Na$_7$VO$_6$ (P4$_2$/nnm) by ML-r2SCAN -> m$_h$* 10.1 m₀
Ta$_3$Zn$_3$N (Fd-3m), (Ta_Zn + Zn_Ta) defect complex, charge: 0 by ML-r2SCAN -> energy cost of swapping two nearby atoms 3.05 eV
Ni4RuZn5 (Pmmm) by ML-HSE06 -> predicted band-gap energy 0.00 eV
KNaZr$_4$As$_6$O$_{24}$ (C2/c), (100) surface by ML-r2SCAN+rVV10 -> VBM depth below vacuum 7.40 eV
amorphous (PbO)$_{0.759}$(GeO$_2$)$_{0.171}$(Ta$_2$O$_5$)$_{0.07}$ by ML-r2SCAN+rVV10 (remark: a learned potential made the glass) -> volumetric mass density 7.74 g/cm3
ErNbO4 (C2/c) by ML-r2SCAN (remark: without LO-TO splitting) -> ω$_{max}$(Γ) 804 cm-1
CsLiCa2Cl6 (C2/c) by ML-HSE06 -> predicted band-gap energy 6.69 eV
TaPd3 on ZnSe(001) by ML-r2SCAN -> interface energy per unit area 0.98 J m⁻²
Zr$_2$Mn$_3$VNi$_5$Ru (Pnma), (001) surface by ML-r2SCAN -> work function Φ 4.26 eV
HfW$_2$ on top of Si(111), with segregated Ge by ML-r2SCAN with HSE06 band edges (remark: this method failed a lab check) -> electron Schottky barrier 0.37 eV
MgCa$_7$Te$_8$ (F-43m), interstitial Mg diffusion, ion charge: 2, path: the easiest by ML-r2SCAN+rVV10 on a learned potential's paths -> migration barrier E$_m$ 0.64 eV
GdSi$_2$ on top of Ga$_2$AsSb(110) by ML-r2SCAN -> interface energy per unit area -0.23 J m⁻²
amorphous (TiO$_2$)$_{0.851}$(Ta$_2$O$_5$)$_{0.064}$(GeO$_2$)$_{0.085}$ by ML-r2SCAN (remark: a learned potential made the glass) -> static relative permittivity ε$_r$ 26.2
KSc$_5$O$_8$ (C2/m) by ML-HSE06 -> predicted band-gap energy 5.57 eV
Sr$_2$Cu$_3$Ga (Fmmm), (001) surface by ML-r2SCAN -> work function Φ 2.35 eV
Si$_2$B$_{11}$P (Cm) by ML-r2SCAN -> modulus of rigidity (G) 170 GPa
amorphous Hf$_{0.63}$Al$_{0.37}$O$_{0.965}$N$_{0.567}$ by ML-r2SCAN+rVV10 (remark: a learned potential made the glass) -> energy of formation ΔE$_f$ -2.77 eV per atom
Cu2CoSnTe4 (I-42m), N on Te's site by ML-HSE06 (remark: further charges may be stable) -> (0/-) charge transition level above the VBM 0.05 eV
TaInThS$_3$ (C2/m) by ML-HSE06 -> predicted band-gap energy 0.00 eV
AlGa on amorphous HfSiO4 by ML-r2SCAN (remark: a learned potential made the glass) -> rigid work of separation 0.95 J m⁻²
amorphous (SiO$_2$)$_{0.719}$(Sc$_2$O$_3$)$_{0.124}$(TiO$_2$)$_{0.157}$ by ML-r2SCAN (remark: a learned potential made the glass) -> per-atom formation energy -3.08 eV per atom
Au(110)/ML WSSe (S side down) junction by ML-r2SCAN+rVV10 with HSE06 band edges (remark: this method failed a lab check) -> electron Schottky barrier 0.48 eV
YZn$_2$Sn (P6$_2$22), neutral $\mathrm{Va_{Sn}}$ defect, Sn-rich by ML-r2SCAN -> defect formation enthalpy ΔH$_f$ 1.94 eV
C$_{34}$H$_{28}$S$_2$ (P-1) by ML-HSE06 -> predicted band-gap energy 3.14 eV
Y$_2$ZrO$_5$ (P2$_1$/c) by ML-r2SCAN -> ε$_∞$ 4.34
MgTcF$_6$ (R-3), neutral $\mathrm{Va_{Mg}}$ defect, Mg-rich by ML-r2SCAN -> defect formation enthalpy ΔH$_f$ 10.45 eV
amorphous Ge$_{31}$Si$_{15}$S$_{54}$ (at.%) by ML-HSE06 (remark: a learned potential made the glass) -> predicted bandgap without tail states 2.46 eV
TiWC$_2$ (Pmm2), (001) surface by ML-r2SCAN -> surface energy γ 2.68 J m⁻²
Rb4SnO4 (P-1), interstitial O by ML-HSE06 (remark: further charges may be stable) -> (0/-) charge transition level above the VBM 2.32 eV
Y$_2$Ru$_3$Ge (R-3m), (0001) surface by ML-r2SCAN -> surface energy γ 1.61 J m⁻²
β-silicon nitride-type Si$_3$N$_4$(0001) covered by Ti(0001) by ML-r2SCAN+rVV10 with HSE06 band edges -> electron Schottky barrier 3.27 eV
Li7In3Cu3Ag4 (R3m), (10-11) surface by ML-r2SCAN -> work function Φ 3.23 eV